Estimates from a network trained on simulations for known or invented materials (not calculations):

CsFr<sub>3</sub>I<sub>4</sub> (#65) | ML-r2SCAN+rVV10 | average electron effective mass 0.33 m_0
AuGaSiO5 (Cmcm) | ML-r²SCAN | average electron effective mass 1.80 m_0
Be<sub>3</sub>Cd<sub>5</sub>Se<sub>8</sub> (#82) | ML-r2SCAN+rVV10 | average electron effective mass 0.169 m_0
Na4Ca2MnO8 (P1) | ML-r²SCAN | average electron effective mass 13.1 m_0
cesium hexachlorostannate(IV) (Cs<sub>2</sub>SnCl<sub>6</sub>) (#225) | ML-r2SCAN+rVV10 | average electron effective mass 0.62 m_0
Ba8As5F (I-4) | ML-r2SCAN+rVV10 | average electron effective mass 0.48 m_0
ordered Cs<sub>0.5</sub>Rb<sub>0.5</sub>BeBO<sub>3</sub> (#3) | ML-r²SCAN | average electron effective mass 0.54 m_0
Cs<sub>3</sub>SrSc<sub>5</sub>O<sub>10</sub> (#2) | ML-r²SCAN | average electron effective mass 0.88 m_0
HfTe<sub>3</sub>MoRu (#216) | ML-r2SCAN+rVV10 | average electron effective mass 0.68 m_0
KCu<sub>3</sub>S<sub>2</sub> (#12) | ML-r²SCAN | average electron effective mass 0.29 m_0
N<sub>14</sub>H<sub>24</sub>Ge<sub>2</sub>O<sub>18</sub> (#2) | ML-r2SCAN+rVV10 | average electron effective mass 14.5 m_0
Ca<sub>2</sub>C (#225) | ML-r²SCAN | average electron effective mass 0.37 m_0